# ML estimates for known or invented materials

Ag2U3RuO12 (space group R-3m) was studied in ML-r²SCAN, where its E(VB) − E(VB−1) in the spin channel of the valence-band maximum equals 0.169 eV.
Y3Ru4Sn2Si4 (yttrium ruthenium tin silicide) (space group P4/mmm) was studied in ML-r²SCAN, where its largest atomic magnetic moment equals 0.130 μB.
A C-on-O substitution (CO) in In2O(PO4) (space group P-1) (in the growth that favours it most) was studied in ML-r2SCAN with HSE06 band edges (remark: further charges may be stable), where its formation energy in the 0 charge state with the Fermi level at the valence band maximum equals 4.08 eV.
Within ML-r²SCAN, ordered SrPd3Sb0.5P0.5 (space group R-3m) is found to have a plasma frequency along the direction where it is lowest of 2.60 eV.